Approximate values: calculated results with some random noise added.

Q: What is the approximate r2SCAN meta-GGA Gibbs free energy of grain boundary segregation for the Sb impurity in Ag at T = 600 K? A: 0.05 eV.
With exchange and correlation described by approximate r2SCAN meta-GGA, the Gibbs free energy of grain boundary segregation for Zn in hcp Co at 400 K is about 0.09 eV.
The short answer is that the approximate r2SCAN meta-GGA Gibbs free energy of grain boundary segregation for the Tl impurity in Ta at T = 750 K is -0.3 eV.
The Gibbs free energy of grain boundary segregation for the Ga impurity in Au at T = 650 K, according to approximate r2SCAN meta-GGA, is about -0.32 eV.
Within approximate r2SCAN meta-GGA, the Gibbs free energy of grain boundary segregation for the Te impurity in Pt at T = 450 K comes to -0.9 eV.
Q: What is the approximate r2SCAN meta-GGA Gibbs free energy of grain boundary segregation for the Hf impurity in Ti at T = 700 K? A: -0.01 eV.
System: the Mn impurity in Ag at T = 450 K; functional: approximate r2SCAN meta-GGA; Gibbs free energy of grain boundary segregation: -0.4 eV.
For Ni in Ir at 850 K, the approximate r2SCAN meta-GGA Gibbs free energy of grain boundary segregation is -0.38 eV.
The approximate r2SCAN meta-GGA Gibbs free energy of grain boundary segregation for the Bi impurity in Pd at T = 700 K is -0.52 eV.
The short answer is that the approximate r2SCAN meta-GGA Gibbs free energy of grain boundary segregation for the Te impurity in Cu at T = 800 K is -1.07 eV.
If approximate r2SCAN meta-GGA is used for the Ge impurity in Al at T = 850 K, the resulting Gibbs free energy of grain boundary segregation is about -0.5 eV.
Modelling the In impurity in Ni at T = 550 K with approximate r2SCAN meta-GGA, one finds that the Gibbs free energy of grain boundary segregation is -0.7 eV.
For Hg in Pt at 500 K, the Gibbs free energy of grain boundary segregation at the approximate r2SCAN meta-GGA level of theory is about -0.34 eV.
With the approximate r2SCAN meta-GGA functional, the Gibbs free energy of grain boundary segregation for the Tl impurity in Au at T = 450 K works out to -0.56 eV.
